Estimated by a model fitted to DFT

surrogate r2SCAN+rVV10 run on rhombohedral Sb2Te3(0001) on a cubic PbSe(100) substrate finished: W_sep = 0.3 J/m^2
surrogate r2SCAN+rVV10 run on orthorhombic Ba2ZnAs2(110) on a trigonal Nd2O3(0001) substrate finished: W_sep = 0.52 J/m^2
surrogate r2SCAN+rVV10 run on cubic NdCd(110) on a monoclinic Pt3Si(10-1) substrate finished: W_sep = 3.39 J/m^2
surrogate r2SCAN+rVV10 run on cubic Fe(110) on an orthorhombic Ag2SO4(011) substrate (remark: this method failed a lab check: work of separation) finished: W_sep = 1.47 J/m^2
surrogate r2SCAN+rVV10 run on orthorhombic YCuS2(100) on an orthorhombic AgCu2PS4(010) substrate finished: W_sep = 0.65 J/m^2
surrogate r2SCAN+rVV10 run on cubic Ta(110) on a cubic ScAl3(110) substrate finished: W_sep = 3.52 J/m^2
surrogate r2SCAN+rVV10 run on P21/c Pt5Se4(001) on P4/mcc TaTe4(110) finished: W_sep = 0.56 J/m^2
surrogate r2SCAN+rVV10 run on orthorhombic Cu2SnTe3(121) on a trigonal SrSb2O6(10-11) substrate (remark: this method failed a lab check: work of separation) finished: W_sep = 0.61 J/m^2
surrogate r2SCAN+rVV10 run on P63/mmc Ti3Al(20-21) on P63/mmc Ti2InN(0001) finished: W_sep = 4.45 J/m^2
surrogate r2SCAN+rVV10 run on tetragonal WB(001) on a hexagonal Ru(10-11) substrate finished: W_sep = 5.55 J/m^2
surrogate r2SCAN+rVV10 run on Cmc21 WP2(111) on Pm-3m TbZn(110) finished: W_sep = 3.13 J/m^2
surrogate r2SCAN+rVV10 run on P42/mnm IrO2(100) on R-3m KPrTe2(10-14) (remark: this method failed a lab check: work of separation) finished: W_sep = 1.77 J/m^2
surrogate r2SCAN+rVV10 run on cubic HfRu(110) on a cubic LiGa(111) substrate finished: W_sep = 2.18 J/m^2
surrogate r2SCAN+rVV10 run on cubic YNi2(100) on a cubic AlP(110) substrate (remark: this method failed a lab check: work of separation) finished: W_sep = 2.43 J/m^2
surrogate r2SCAN+rVV10 run on orthorhombic HfGe2(010) on a cubic Rb2Se(110) substrate (remark: this method failed a lab check: work of separation) finished: W_sep = 0.7 J/m^2
surrogate r2SCAN+rVV10 run on Cmcm Ta3N5(110) on P2/c GdTaO4(001) finished: W_sep = 1.43 J/m^2
surrogate r2SCAN+rVV10 run on Pm-3m VIr3(100) on I4/mmm Y2BiO2(101) finished: W_sep = 2.46 J/m^2
surrogate r2SCAN+rVV10 run on orthorhombic PrScO3(100) on a cubic ZnGa2O4(110) substrate finished: W_sep = 2.66 J/m^2
surrogate r2SCAN+rVV10 run on orthorhombic PtGe(101) on a hexagonal BN(0001) substrate (remark: this method failed a lab check: work of separation) finished: W_sep = 0.36 J/m^2
surrogate r2SCAN+rVV10 run on hexagonal Tc(0001) on a hexagonal PdTe(10-10) substrate finished: W_sep = 2.64 J/m^2
surrogate r2SCAN+rVV10 run on cubic Ag(111) on a rhombohedral CsGeI3(11-20) substrate (remark: this method failed a lab check: work of separation) finished: W_sep = 0.39 J/m^2
surrogate r2SCAN+rVV10 run on Fm-3m Pd(111) on P312 SrGeTeO6(11-22) (remark: this method failed a lab check: work of separation) finished: W_sep = 1.2 J/m^2
surrogate r2SCAN+rVV10 run on tetragonal Mo5Ge3(100) on a tetragonal Zr9S2(001) substrate finished: W_sep = 3.92 J/m^2
surrogate r2SCAN+rVV10 run on cubic VH2(111) on a cubic TbHg(111) substrate finished: W_sep = 2.32 J/m^2